# Estimates from a network trained on simulations (not simulated directly)

[ML-r²SCAN] NbTm3O7 (space group P-1): wavenumber of the most intense infrared band = 283 1/cm
[ML-r²SCAN] CsK3O8 (space group Pna21): wavenumber of the most intense infrared band = 689 1/cm
[ML-r2SCAN+U and HSE06] WVBa2O6 (space group C2/m): wavenumber of the most intense infrared band = 468 1/cm
[ML-r2SCAN+rVV10 and r2SCAN] Cu2Al2Te3Se (space group C2): wavenumber of the most intense infrared band = 330 1/cm
[ML-r²SCAN] SrLa2HfO6 (space group R3): wavenumber of the most intense infrared band = 285 1/cm
[ML-r²SCAN] Sn2SeO5 (space group I4mm): wavenumber of the most intense infrared band = 571 1/cm
[ML-PBEsol+U] ZrNi2O4 (space group Fd-3m): wavenumber of the most intense infrared band = 515 1/cm
[ML-r2SCAN and HSE06] YPdRuO6 (space group P-31c): wavenumber of the most intense infrared band = 518 1/cm
[ML-r²SCAN] Cs3Sb2N5O8F22 (space group C2/m): wavenumber of the most intense infrared band = 1575 1/cm
[ML-r2SCAN+rVV10 and r2SCAN] CdBaGeS4 (space group Ama2): wavenumber of the most intense infrared band = 329 1/cm
[ML-PBEsol+U] Mn2Hg2OF6 (space group Fd-3m): wavenumber of the most intense infrared band = 320 1/cm
[ML-r²SCAN] LaSb3O9 (space group C2): wavenumber of the most intense infrared band = 544 1/cm
[ML-r²SCAN] NdOS (space group Cmce): wavenumber of the most intense infrared band = 301 1/cm
[ML-r²SCAN] Ca9Ga4P6O29 (space group P212121): wavenumber of the most intense infrared band = 980 1/cm
[ML-r²SCAN] CuBa4SbN4 (space group P2/c): wavenumber of the most intense infrared band = 545 1/cm
[ML-r2SCAN+rVV10 and r2SCAN] As2S3 (space group P-1): wavenumber of the most intense infrared band = 302 1/cm
[ML-r2SCAN+rVV10 and r2SCAN] La8Te3P4Se3 (space group C2/m): wavenumber of the most intense infrared band = 222 1/cm
[ML-r2SCAN+rVV10 and r2SCAN] Sn2SeS (space group P21/m): wavenumber of the most intense infrared band = 161 1/cm
[ML-r2SCAN+U and HSE06] W3MnK2O12 (space group R-3m): wavenumber of the most intense infrared band = 582 1/cm
[ML-r2SCAN+rVV10 and r2SCAN] In2Rb3Se7S (space group P-62m): wavenumber of the most intense infrared band = 205 1/cm
[ML-r2SCAN+rVV10 and r2SCAN] ScNaFr2Cl6 (space group Fm-3m): wavenumber of the most intense infrared band = 297 1/cm
[ML-r²SCAN] Sr2P3 (space group Pnnm): wavenumber of the most intense infrared band = 244 1/cm
[ML-r2SCAN+rVV10 and r2SCAN] TiHgBaSe4 (space group Ama2): wavenumber of the most intense infrared band = 310 1/cm
[ML-r²SCAN] Ni2Zn3Rb3Cs2F15 (space group Pm-3m): wavenumber of the most intense infrared band = 319 1/cm